All results below come from a machine-learned surrogate that estimates what the named method would give; none is a calculation or measurement. Some random noise has been added.

Going by ML-estimated r2SCAN+rVV10, the impurity-modified work of separation for a layer of Os(0001) on a substrate of B-terminated aluminium diboride-structured NbB2(0001) with 0.33 ML of sulfur sandwiched between them (remark: this method has passed no lab check, and failed one on pairs that react) should be about 0.58 J/m2.
If you need the relaxed work of separation (cost per unit area of detaching the film, with the impurity on the more favourable face) for the Co(0001)/rhombohedral oxyfluoride-structured YOF(0001) junction incorporating 2.7 atoms/nm² of oxygen (remark: this method failed a lab check: a work of adhesion's change between two substrates), ML-estimated r2SCAN+rVV10 gives 0.40 J/m2.
Checked the ML-estimated r2SCAN+rVV10 relaxed work of separation for Pt(111)/CuAl2-structured Ni2B(101) with sulfur impurities at 4.2e14 cm⁻² between film and substrate (remark: this method has passed no lab check, and failed one on pairs that react) and got about 2.0 J/m2.
As for the Ni(111)/orthorhombic perovskite-structured LaInO3(100) interface after the addition of 1.1e15 sulfur atoms per square centimetre (remark: this method failed a lab check: a work of adhesion's change between two substrates), the work of separation (relaxed separated slabs minus the joined interface, per unit area, with the impurity on its preferred side) with ML-estimated r2SCAN+rVV10 comes out at 0.4 J/m2.
Method: ML-estimated r2SCAN+rVV10; property: relaxed work of separation (impurity left on the energetically preferred surface); structure: CuZn(110) on N-terminated TaN(0001) (tungsten carbide type) with 6.7 atoms/nm² of boron where the two meet (remark: this method has passed no lab check, and failed one on pairs that react); value: 1.3 J/m2.
Q: What is the ML-estimated r2SCAN+rVV10 relaxed adhesion energy (work per area to split the interface, minimized over which surface keeps the impurity) for Ba(110) bonded to rock salt-structured TiC(110) with sulfur at an areal density of 8.5 nm^-2 in between (remark: this method has passed no lab check, and failed one on pairs that react)? A: about 1.5 J/m2.
Density functional theory with ML-estimated r2SCAN+rVV10 puts the interfacial work of separation (both surfaces relaxed, impurity retained by the one that binds it more strongly) for the Ag(111)/sinoite-structured Si2N2O(010) stack with 7.0e14 atoms/cm² of fluorine between the layers (remark: this method failed its lab check) at 0.96 J/m2.
ML-estimated r2SCAN+rVV10 relaxed separation work (lower of the values for leaving the impurity on the film or on the substrate) for the Mo(110)/CrB-structured NbB(111) stack with 3.9 atoms/nm² of sulfur between the layers (remark: this method has passed no lab check, and failed one on pairs that react): 2.4 J/m2.
ML-estimated DFT-r2SCAN puts the relaxed film-substrate work of separation for Ta(110) deposited over chlorine at 9.8 atoms per nm² on Al2O3(11-20) (corundum type) (remark: not checked against measurements) at about 0.1 J/m2.
System: the Pb(001)/B-terminated aluminium diboride-structured NbB2(0001) stack with chlorine at a coverage of 1/2 ML between the layers (remark: this method has passed no lab check, and failed one on pairs that react); functional: ML-estimated r2SCAN+rVV10; work of separation: 1.2 J/m2.
